amorphous indium tungsten oxide (W/(In+W) = 0.04) | ML-r2SCAN+rVV10 (remark: a learned potential made the glass) | energy of formation from the elements -1.8 eV/atom
amorphous Si15Ag18Se30Te37 | ML-r2SCAN+rVV10 (remark: a learned potential made the glass) | energy of formation from the elements -0.1 eV/atom
amorphous Zr₀.₅₈Ti₀.₂₄Si₀.₁₈Ox | ML-r2SCAN+rVV10 (remark: a learned potential made the glass) | energy of formation from the elements -3.4 eV/atom
amorphous Te₀.₅₈Se₀.₃Ge₀.₁₂ | ML-r2SCAN+rVV10 (remark: a learned potential made the glass) | energy of formation from the elements 0.0 eV/atom
amorphous B56Al24Zr20 oxide | ML-r2SCAN+rVV10 (remark: a learned potential made the glass) | energy of formation from the elements -2.9 eV/atom
Ni₀.₅₉Co₀.₃₁B₀.₁ glass | ML-r²SCAN (remark: a learned potential made the glass) | energy of formation from the elements 0.1 eV/atom
amorphous Pb56Sr37Hf7 oxide | ML-r2SCAN+rVV10 (remark: a learned potential made the glass) | energy of formation from the elements -2.1 eV/atom
amorphous aluminum scandium oxynitride (Al₀.₈₅Sc₀.₁₅O₁.₁₂₈N₀.₂₄₈) | ML-r2SCAN+rVV10 (remark: a learned potential made the glass) | energy of formation from the elements -2.9 eV/atom
amorphous hafnium germanium oxynitride (Hf₀.₅₆Ge₀.₄₄O₁.₂₁₇N₀.₅₂₂) | ML-r2SCAN+rVV10 (remark: a learned potential made the glass) | energy of formation from the elements -2.3 eV/atom
amorphous Sb80In13Ga7 oxide | ML-r2SCAN+rVV10 (remark: a learned potential made the glass) | energy of formation from the elements -1.5 eV/atom
amorphous Zn₀.₅₅Sn₀.₂₅Mg₀.₂O₁.₂₅ | ML-r2SCAN+rVV10 (remark: a learned potential made the glass) | energy of formation from the elements -1.9 eV/atom
amorphous Ta58Zr29Mg13 oxide | ML-r2SCAN+rVV10 (remark: a learned potential made the glass) | energy of formation from the elements -3.2 eV/atom
amorphous Al93Nb7 oxynitride with 82% N | ML-r2SCAN+rVV10 (remark: a learned potential made the glass) | energy of formation from the elements -1.7 eV/atom
Hf₀.₆₉Co₀.₂₆Si₀.₀₅ glass | ML-r²SCAN (remark: a learned potential made the glass) | energy of formation from the elements -0.2 eV/atom
amorphous Al₀.₄₇Si₀.₃₈Ba₀.₁₅O₁.₆₁ | ML-r2SCAN+rVV10 (remark: a learned potential made the glass) | energy of formation from the elements -3.2 eV/atom
Fe₀.₆₄Co₀.₁₉B₀.₀₉Si₀.₀₈ glass | ML-r²SCAN (remark: a learned potential made the glass) | energy of formation from the elements 0.0 eV/atom
amorphous Si₀.₅₄Ta₀.₂₅Al₀.₂₁O₂.₀₂ | ML-r2SCAN+rVV10 (remark: a learned potential made the glass) | energy of formation from the elements -3.0 eV/atom
amorphous Si₀.₉₆Al₀.₀₄Ox | ML-r2SCAN+rVV10 (remark: a learned potential made the glass) | energy of formation from the elements -3.0 eV/atom
amorphous Hf59Si31Al10 oxide | ML-r2SCAN+rVV10 (remark: a learned potential made the glass) | energy of formation from the elements -3.4 eV/atom
amorphous Al69P16Si15 oxide | ML-r2SCAN+rVV10 (remark: a learned potential made the glass) | energy of formation from the elements -3.0 eV/atom
amorphous Si₀.₇₉Zr₀.₁₆Ca₀.₀₅Ox | ML-r2SCAN+rVV10 (remark: a learned potential made the glass) | energy of formation from the elements -3.1 eV/atom
amorphous Zr73Hf18Al9 oxide | ML-r2SCAN+rVV10 (remark: a learned potential made the glass) | energy of formation from the elements -3.6 eV/atom
amorphous Ge₀.₇₆Sb₀.₁₅Te₀.₀₉ | ML-r2SCAN+rVV10 (remark: a learned potential made the glass) | energy of formation from the elements 0.2 eV/atom
amorphous yttrium aluminum boron oxynitride (Y₀.₆₇Al₀.₂₆B₀.₀₇O₀.₆₇₃N₀.₅₅₁) | ML-r2SCAN+rVV10 (remark: a learned potential made the glass) | energy of formation from the elements -2.6 eV/atom